This document contains no calculations or measurements, only machine-learned estimates of what each named method would give. Some random noise has been added.

Entry for the N interstitial at the interface between Zr and Si(111) (remark: an idealized interface): estimated DFT-r2SCAN segregation energy (final minus initial energy as the dopant leaves the semiconductor interior for the best interface site) = -3.1 eV.
For a system consisting of an interstitial H atom placed at the Pt₂Ge-on-Si(111) interface (remark: an idealized interface), the estimated DFT-r2SCAN interfacial segregation energy (energy at the preferred interface site, taking the semiconductor interior as zero) is about -0.8 eV.
We consider interstitial Ru at the interface of Mo₂B on Si(001) (remark: an idealized interface), for which the estimated DFT-r2SCAN segregation energy (minimum dopant energy over interface sites minus its energy within the semiconductor) is about -2.6 eV.
When a single H interstitial in the interfacial region of TiPt₃/Si(001) (remark: an idealized interface) is treated with estimated DFT-r2SCAN, the segregation energy (negative when the best interface site is more stable than a site inside the semiconductor) is -0.7 eV.
Estimated DFT-r2SCAN segregation energy per dopant atom for Ag on Ge(110) with the In_Ge substitutional defect at the interface (remark: an idealized interface): -0.2 eV.
With exchange and correlation described by estimated DFT-r2SCAN, the interface segregation energy (lowest-energy interface site minus semiconductor bulk site) for the Fe_i defect sitting between the Nb film and the Si(110) surface (remark: an idealized interface) is -2.8 eV.
Density functional theory with estimated DFT-r2SCAN puts the segregation energy (final minus initial energy as the dopant leaves the semiconductor interior for the best interface site) for substitutional Te sitting between the TiGe₂ (C54) film and the Si(111) surface (remark: an idealized interface) at -0.93 eV.
The estimated DFT-r2SCAN result for the segregation energy (energy change on moving the dopant from inside the semiconductor to its most stable interface site) of the WGe₂ (MoSi2 type)/Si(110) heterointerface hosting an interstitial Al atom (remark: an idealized interface) is -2.5 eV.
The entry for interstitial Cr at an interface site in the MoAl₅/Si(111) stack (remark: an idealized interface) records the estimated DFT-r2SCAN best-site segregation energy (interface minus semiconductor interior) as about -2.1 eV.
[estimated DFT-r2SCAN] The interfacial segregation energy for a single N interstitial at the interface of Si₀.₇Ge₀.₃O₂ on Si(001) (remark: an idealized interface; a learned potential made the glass) is -3.7 eV.
The table lists the estimated DFT-r2SCAN interfacial segregation energy (energy at the preferred interface site, taking the semiconductor interior as zero) for the Mg/Si(110) heterointerface hosting the vanadium interstitial (remark: an idealized interface) as -1.4 eV.
For a single Be atom replacing Si at the boundary between Si(111) and a film of Ni₃Sb (remark: an idealized interface), the bulk-to-interface transfer energy (dopant energy at the best interface site minus that in the semiconductor) at the estimated DFT-r2SCAN level of theory is -1.9 eV.
The table lists the estimated DFT-r2SCAN bulk-to-interface segregation energy for the Nb_i defect at an interface site in the MoSi₂/Ge(110) stack (remark: an idealized interface) as -2.57 eV.
The entry for the Mn interstitial in the interfacial region of PdCu₃ (relaxed from COD 5910109)/Si(111) (remark: an idealized interface) records the estimated DFT-r2SCAN segregation energy per dopant atom as -1.7 eV.
The estimated DFT-r2SCAN data give the segregation energy per dopant atom for substitutional Al on the Ge site at an interface site in the Hf₂Au (relaxed from COD 1510176)/Ge(110) stack (remark: an idealized interface) as -1.2 eV.
If estimated DFT-r2SCAN is used for an interstitial S atom at the interface between Mo₃Ga (relaxed from COD 4003990) and Si(111) (remark: an idealized interface), the resulting segregation energy (dopant energy at the best interface site minus that inside the semiconductor) is -3.6 eV.
